Estimated by a model fitted to DFT

In on Ga's site next to W on Ga's site in zinc-blende GaAs (F-43m) was studied in ML-DFT-HSE06, where its Eb (positive means attraction) for neutral defects equals 0.05 eV.